Values estimated by a neural network for materials that may not exist (not calculations).

When La2ZnO4 (C2/m) is calculated with ML-r²SCAN, the hole mass is 2.8 m_e.
We ran ML-r2SCAN+U on YCrTiO6 (#9) and found that its hole mass is 6 m_e.
We ran ML-r²SCAN on Zn2ZrGeN4 (#7) and found that its hole mass is 1.7 m_e.
We ran ML-r2SCAN+rVV10, averaged at 300 K on La3LuSe6 (#18) and found that its mean hole mass is 0.8 mₑ.
When AlSnSbTe (#160) is calculated with ML-r2SCAN+rVV10, the hole mass is 0.30 m_e.
We ran ML-r²SCAN on Ga2SiO5 (P63/mmc) and found that its hole mass is 3.1 m_e.
We ran ML-r2SCAN+rVV10, averaged at 300 K on CuSnO3 (copper(II) stannate) (#148) and found that its mean hole mass is 7 mₑ.
We ran ML-r²SCAN on Mn2TlV5IrO14 (#5) and found that its hole mass is 10 m_e.
When K2MgCu6O2(AsO4)4 (C2) is calculated with ML-r²SCAN, the hole mass is 14 m_e.
When NaMgBO3 (#15) is calculated with ML-r²SCAN, the hole mass is 2.9 m_e.
We ran ML-r2SCAN+rVV10 on Ba6As2PI3 (#12) and found that its hole mass is 5 m_e.
When ordered CuGa0.5Al0.5Se0.5S1.5 (#1) is calculated with ML-HSE06 with spin-orbit coupling where it matters, averaged at 300 K, over all directions, the mean hole mass in HSE06 is 1.0 mₑ.
When V(AsO4)F (#76) is calculated with ML-r2SCAN+U, the hole mass is 19 m_e.
When Mg2HfGe4O12 (#125) is calculated with ML-r2SCAN+U, the hole mass is 4 m_e.
We ran ML-r²SCAN on Na2Ba2Si3O9 (#62) and found that its hole mass is 9 m_e.
We ran ML-r2SCAN+U on MnZrSb2O6 (#1) and found that its hole mass is 3 m_e.